# Values estimated by a neural network for possibly hypothetical materials

## a-(Nb2O5)0.56(Bi2O3)0.275(ZrO2)0.165
ML-r2SCAN+rVV10 results
remark: a learned potential made the glass
Young's modulus: 67 GPa

## magnesium gallium rhodium oxide Mg2GaRhO5 [Cmc21]
ML-DFT-HSE06 results
electronic permittivity: 4.22

## YHf2NbC2N2 [R-3m]
ML-DFT-r2SCAN results
shear modulus: 181 GPa

## ordered SnRh2Se3.75S1.25 [Cmm2]
ML-r2SCAN+rVV10 results
estimated band gap: 0.35 eV

## CaAg on AlGaN2(000-1)
ML-DFT-r2SCAN results
interface energy: 1.03 J/m²

## C18F12I2As2Pd [P-1]
ML-r2SCAN+rVV10 results
electron effective mass: 4.1 electron masses

## Ti3Zn2Sb2 [P63/mmc]
ML-DFT-r2SCAN results
formation energy: -0.36 eV per atom

## Mn-Co-Ni-Pt compound MnCoNi3Pt3 [Immm]
ML-DFT-r2SCAN results
formation energy: -0.23 eV per atom